Estimates from a network trained on simulations.

ML-r2SCAN gives the neutral point defect v_O in Cs6Mg3Ir3RuO15 (Pmmn) (O-rich chemical potentials) an E_f of 2.5 eV.

ML-r2SCAN gives the neutral point defect v_Li in LiCl2Au16 (R3m) (Li-rich chemical potentials) an E_f of 2.1 eV.

ML-r2SCAN predicts that the neutral point defect v_Ni in Hf3NiPt2 (Pnma) (Ni-rich chemical potentials) has an E_f of 1.9 eV.

ML-r2SCAN predicts that a neutral Zr vacancy in Ba2ZrIrO6 (I4/m) (Zr-rich) has an E_f of 9.9 eV.

ML-r2SCAN predicts that the neutral point defect v_S in Pb2CdFeO3S (P4/nmm) (S-rich chemical potentials) has an E_f of 2.7 eV.

ML-r2SCAN predicts that the neutral point defect v_Se in GeAu6Se3O20 (P1) (Se-rich chemical potentials) has an E_f of 5.1 eV.

ML-r2SCAN predicts that the neutral point defect v_In in In3Bi (Pmmn) (In-rich chemical potentials) has an E_f of 0.2 eV.

ML-r2SCAN predicts that a neutral Sc vacancy in YSc2Te (Cmcm) (Sc-rich) has an E_f of 1.3 eV.

ML-r2SCAN gives a neutral W vacancy in SrWO4 (I41/a) (W-rich) an E_f of 13.4 eV.

ML-r²SCAN+U predicts that a neutral O vacancy in Ca2GaRhO5 (Cmc21) (O-rich) has an E_f of 3.7 eV.

ML-r2SCAN gives the neutral point defect v_Au in NbPdAu2 (P4/mmm) (Au-rich chemical potentials) an E_f of 1.3 eV.

ML-r2SCAN predicts that the neutral point defect v_Cu in RhPdCuGa (F-43m) (Cu-rich chemical potentials) has an E_f of 1.1 eV.